formula, symmetry, theory, ε_s
Tl2Ni3F8, R-3m, ML-r²SCAN and HSE06, 7.6